Machine-learning estimates, not calculations

estimated HSE06 predicts that a Ga_Al substitution beside B on the Al site in sapphire (Al2O3) has an association energy for B_Al(+1) + Ga_Al(0) → B_Al–Ga_Al(+1) of 0.13 eV.
estimated HSE06 predicts that bismuth at a germanium site paired with selenium in place of one germanium atom in diamond-cubic Ge has a pair binding energy for a Fermi level at mid-gap of -0.12 eV.
ML-estimated HSE06 predicts that a single Ga atom replacing Mg paired with one S atom in place of a host O atom at nearest-neighbour distance in MgO [Fm-3m] has a binding energy (positive if they attract) (Ga_Mg(-1) + S_O(0) → Ga_Mg–S_O(-1)) of 0.68 eV.
ML-HSE06 gives substitutional calcium on the silicon sublattice next to substitutional gallium on the silicon sublattice in low quartz (SiO2) a binding energy (positive if they attract) (Fermi level at the valence band's top) of 1.39 eV.
ML-HSE06 gives a nearest-neighbor pair of a Mo atom occupying a Ga site and a Cl atom occupying an O site in β-Ga2O3 a complex binding energy, Cl_O(+1) + Mo_Ga(+1) → Cl_O–Mo_Ga(+2) of -0.56 eV.
ML-predicted HSE06 gives Bi replacing a C atom paired with a C interstitial in 4H-SiC [P63mc] an energy released by the reaction Bi_C(+1) + C_i(0) → Bi_C–C_i(+1) of 0.67 eV.
ML-estimated HSE06 predicts that a nearest-neighbor pair of yttrium substituting for cadmium and a N_Te substitution in zinc-blende CdTe has a reaction energy gain for N_Te(-1) + Y_Cd(+1) → N_Te–Y_Cd(0) of 0.67 eV.
ML-estimated HSE06 predicts that S on N's site next to Sn on Al's site in wurtzite AlN has a Fermi-level-dependent binding energy at mid-gap of -0.8 eV.
ML-HSE06 predicts that a single Ni interstitial with Re on the W sublattice as its nearest neighbour in bulk 2H-WSe2 has a binding energy (positive if they attract) (Re_W(+1) + Ni_i(0) → Re_W–Ni_i(+1)) of -0.02 eV.
estimated HSE06 gives Ge on Si's site next to La on Si's site in β-Si3N4 a stabilization energy of the pair in Ge_Si(-2) + La_Si(-1) + e⁻ → Ge_Si–La_Si(-4) of -1.43 eV.
ML-predicted HSE06 predicts that a nearest-neighbor pair of Mo substituting for Hf and Al replacing a Hf atom in monoclinic HfO2 has a fixed-charge binding energy for Al_Hf(-1) + Mo_Hf(-1) → Al_Hf–Mo_Hf(-2) of -0.11 eV.
ML-estimated DFT-HSE06 predicts that a pair made of In-site La and the vanadium interstitial in IGZO [P2/m, monoclinic] (an ordered alloy) has an association energy (energy cost of separating the pair) for (La_In-vanadiumᵢ)• from La_In× + vanadiumᵢ• of 0.25 eV.
estimated HSE06 predicts that the V_Si-Cr_i pair in silicon has a binding energy (positive if they attract) (v_Si(-1) + Cr_i(+1) → v_Si–Cr_i(0)) of 2.44 eV.
estimated HSE06 predicts that a complex of sodium on the zinc site and interstitial beryllium in wurtzite ZnO [P63mc] has a binding energy (positive if they attract) (Na_Zn(-1) + Be_i(+2) → Na_Zn–Be_i(+1)) of 1.58 eV.
ML-HSE06 predicts that the nearest-neighbour pair of the Si vacancy and a single O interstitial in sinoite (Si2N2O) has a stabilization energy of the pair in v_Si(+1) + O_i(+1) → v_Si–O_i(+2) of 2.73 eV.
estimated HSE06 predicts that a single Be interstitial as a nearest neighbour of Li at a site normally held by Al in zinc-blende AlAs has a binding energy of the 0 complex of 2.39 eV.
surrogate HSE06 gives antimony in place of one lanthanum atom beside substitutional carbon on the oxygen sublattice in hexagonal La2O3 [P-3m1] a binding energy with the Fermi level at mid-gap of 1.4 eV.
ML-predicted HSE06 predicts that the nearest-neighbour pair of Ti occupying one Ga site and W at a site normally held by Ga in zinc-blende GaP has a pair binding energy (Ti_Ga(+1) + W_Ga(+2) → Ti_Ga–W_Ga(+3)) of -0.65 eV.
estimated HSE06 gives the 1NN complex of the In-on-Ga substitution with the Si_As substitutional defect in zinc-blende GaAs a binding energy of the -1 complex of -0.04 eV.
ML-HSE06 gives In at a site normally held by Ga next to a single C interstitial in wurtzite GaN a binding energy (positive if they attract) (In_Ga(0) + C_i(-1) → In_Ga–C_i(-1)) of 0.07 eV.
surrogate HSE06 gives the Ga-on-Sn substitution as a nearest neighbour of Mg occupying one Sn site in rutile SnO2 [P42/mnm] a binding energy (positive if they attract) (Fermi level at mid-gap) of 0.01 eV.
estimated HSE06 predicts that Mg on Be's site next to interstitial Cu in wurtzite BeO has a neutral complex dissociation energy of 0.71 eV.
estimated HSE06 predicts that a Cl_i interstitial next to an extra, interstitial lithium atom in CuAu-I ordered InGaAs2 (an ordered alloy) has a charge-neutral pair binding energy of 0.89 eV.
ML-HSE06 predicts that a complex of Ta at a W site and Zn substituting for W in 2H-WS2 [P63/mmc] has a binding energy, neutral complex from neutral partners of 0.34 eV.
estimated HSE06 gives the As_Te-P_Zn complex in ZnTe [F-43m] a binding energy (attraction positive) for As_Te(-1) + P_Zn(+1) → As_Te–P_Zn(0) of 0.83 eV.
estimated HSE06 gives the 1NN complex of the O_i defect with Y occupying one Zr site in Hf0.5Zr0.5O2 in hafnia's polar orthorhombic form, with Hf and Zr in alternate (001) planes a pair binding energy at total charge +1 of 0.69 eV.
estimated HSE06 predicts that an extra, interstitial hydrogen atom beside niobium substituting for germanium in quartz-type GeO2 has a binding energy (positive if they attract) (Fermi level at the host's own trapped hole's level) of -0.56 eV.
ML-predicted HSE06 predicts that the C_O substitutional defect with Se on the O sublattice as its nearest neighbour in bixbyite In2O3 has a binding energy associated with C_O(+2) + Se_O(0) → C_O–Se_O(+2) of 0.86 eV.
ML-HSE06 gives the Si_O-Ta_Sn pair in tetragonal SnO an energy lowering upon pairing, Si_O(0) + Ta_Sn(+1) → Si_O–Ta_Sn(+1) of 0.36 eV.
ML-predicted HSE06 predicts that As substituting for Ti next to a Cl_O substitution in anatase TiO2 [I41/amd] has a neutral binding energy of 0.99 eV.
ML-estimated HSE06 gives the F-on-N substitution with substitutional Ca on the B site as its nearest neighbour in hexagonal BN a defect-pair binding energy for Ca_B(-1) + F_N(+2) → Ca_B–F_N(+1) of 5.22 eV.
surrogate HSE06 gives Lu on Y's site next to Nb on Y's site in bixbyite Y2O3 a fixed-charge binding energy (q = 0) of 0.12 eV.